Output of a DFT surrogate (not simulated directly):

Bi1 Ga1 O3 (Pnma) by ML-r2SCAN+U -> transverse speed of sound 2.87 km s⁻¹
LaInUO6 (P-31c) by ML-r²SCAN -> K 123 GPa
Co1 Fe1 Gd4 Mn1 Te11 (Cm) by ML-r²SCAN -> transverse speed of sound 1.64 km s⁻¹
amorphous Hf55Ge33Al12 oxide by ML-r2SCAN+rVV10 (remark: a learned potential made the glass) -> average cation coordination number 5.53